NaCrGeSe3 [P21/m] was studied in ML-r2SCAN+rVV10, where its hole mass (along c) equals 1.8 m_e.
Li2TlLaF8 [Pmmm] was studied in ML-DFT-r2SCAN, where its hole mass (along c) equals 7 m_e.
La2GeAt2 [P-3m1] was studied in ML-r2SCAN+rVV10, where its hole mass (along c) equals 12 m_e.
Within ML-r2SCAN+rVV10, Pb12I11Br15Cl2 [P-1] is found to have a hole mass (along c) of 2.4 m_e.
Within ML-r2SCAN+U, Fr2NiF5 [P4/mmm] is found to have a hole mass (along c) of 0.7 m_e.
Ca2Ga6Hg3Br24Cl4 [Cc] was studied in ML-r2SCAN+rVV10, where its hole mass (along c) equals 10 m_e.
CaMn2SeC [Cmcm] was studied in ML-DFT-r2SCAN, where its hole mass (along c) equals 1.3 m_e.
Within ML-r2SCAN+rVV10, K2SrCdAs2 [P-4m2] is found to have a hole mass (along c) of 4 m_e.
Within ML-r2SCAN+rVV10, Cs3I2Br [P-3m1] is found to have a hole mass (along c) of 6 m_e.
Within ML-r2SCAN+U, CrAgF8 [P21] is found to have a hole mass (along c) of 8 m_e.
DyYO2F2 [P4mm] was studied in ML-DFT-r2SCAN, where its hole mass (along c) equals 6 m_e.
Within ML-r2SCAN+rVV10, CsAg2Br2Cl [Cmc21] is found to have a hole mass (along c) of 2.7 m_e.
Within ML-DFT-r2SCAN, AlH3 [C2] is found to have a hole mass (along c) of 1.4 m_e.
Within ML-DFT-r2SCAN, K7RbSb8F48 [R-3] is found to have a hole mass (along c) of 35 m_e.
Within ML-r2SCAN+rVV10, YMnAlSe4 [Imma] is found to have a hole mass (along c) of 1.7 m_e.
Within ML-DFT-r2SCAN, Ca5Ir2O8(SeO4) [Pnma] is found to have a hole mass (along c) of 11 m_e.
Li2TlInF6 [R3] was studied in ML-DFT-r2SCAN, where its hole mass (along c) equals 5 m_e.
Within ML-r2SCAN+rVV10, RaAl2Te4 [I4/m] is found to have a hole mass (along c) of 0.6 m_e.
Within ML-DFT-r2SCAN, Zn2GeS4 [P4122] is found to have a hole mass (along c) of 1.1 m_e.
Within ML-DFT-r2SCAN, Y3CoInTe7 [P63] is found to have a hole mass (along c) of 1.2 m_e.
Within ML-r2SCAN+U+rVV10, Sn2MnI6 [P-31m] is found to have a hole mass (along c) of 1.6 m_e.
Ba5Sn2P6 [Pbam] was studied in ML-r2SCAN+rVV10, where its hole mass (along c) equals 0.4 m_e.
LiTlMnI4 [I-4] was studied in ML-r2SCAN+U+rVV10, where its hole mass (along c) equals 2.6 m_e.
Ni3CaPa2O9 [P-3m1] was studied in ML-DFT-r2SCAN, where its hole mass (along c) equals 4 m_e.
Within ML-DFT-r2SCAN, Rb5KF6 [C2/m] is found to have a hole mass (along c) of 7 m_e.
Within ML-DFT-r2SCAN, BaZnOSe [P4/mcc] is found to have a hole mass (along c) of 2.9 m_e.
Within ML-DFT-r2SCAN, Sr2SiSnO6 [C2/m] is found to have a hole mass (along c) of 1.7 m_e.
Within ML-DFT-r2SCAN, Rb3B6O10Cl [R3m] is found to have a hole mass (along c) of 15 m_e.
GaIn(PO4)2 [P-3] was studied in ML-DFT-r2SCAN, where its hole mass (along c) equals 2.3 m_e.
Within ML-DFT-r2SCAN, HfMg2TeS3 [C2221] is found to have a hole mass (along c) of 0.7 m_e.
Within ML-DFT-r2SCAN, K4Li2Si6O15 [C2/c] is found to have a hole mass (along c) of 9 m_e.
Within ML-DFT-r2SCAN, FrRbSnO3 [C2/c] is found to have a hole mass (along c) of 2.2 m_e.